Approximate values from a learned model for possibly hypothetical materials.

ML-r²SCAN+rVV10 predicts that Pm-3m Sr3SnO(110) on F-43m ScNiBi(110) (remark: this method failed a lab check) has a work per unit area to separate the interface into two free surfaces of 1.09 J m-2.
ML-r²SCAN+rVV10 with HSE06 band edges gives cobalt substituting for tin (CoSn) in SeSn (space group No. 62) (in the growth that favours it most) (remark: further charges may be stable) a formation energy (EF = Eg/2) of 1.44 eV.
ML-r²SCAN+rVV10 gives KCs2PSe3S (space group Cm) a me* of 0.72 m₀.
ML-DFT (r2SCAN) gives BaF12Hg2Pd2Ra (space group No. 4) a mh of 14.1 m₀.
ML-DFT (r2SCAN) predicts that Ag2GeMnS3Se (space group No. 8) has an isotopically pure average lattice thermal conductivity at room temperature (r2SCAN, BTE) of 0.71 W m⁻¹ K⁻¹.
ML-r²SCAN+rVV10 gives Pt(111) on top of cubic perovskite-type KMgF3(110) (remark: this method failed a lab check) a reversible work per unit area to separate the interface into two free surfaces of 0.55 J m-2.
ML-DFT (r2SCAN) predicts that CsCl-type FRb (remark: without LO-TO splitting) has a top zone-centre optical mode of 135 cm-1.
ML-DFT (r2SCAN) predicts that Cu2In2S5Zn (space group No. 8) (remark: without LO-TO splitting) has a top zone-centre optical mode of 346 cm-1.
ML-DFT (r2SCAN) gives amorphous P2O5-doped Al2O3 (18 mol% P2O5) (remark: a learned potential made the glass) an εs of 7.15.
ML-r²SCAN with HSE06 band edges predicts that bromine substituting for oxygen (BrO) in O5P2 (space group No. 43) (remark: further charges may be stable) has an E(1+/0) - E_VBM of 4.43 eV.
ML-r²SCAN+rVV10 predicts that AlAs2KRb2 (space group No. 72) (temperature: 300) has an isotopically pure average lattice thermal conductivity at room temperature (r2SCAN, BTE) of 1.23 W m⁻¹ K⁻¹.
ML-DFT (r2SCAN) predicts that HfO2 with a crystalline TaZnN2 overlayer, with 4.5 O/nm² at the interface (remark: a learned potential made the glass; this method failed a lab check) has an effective work function (EWF) of 4.44 eV.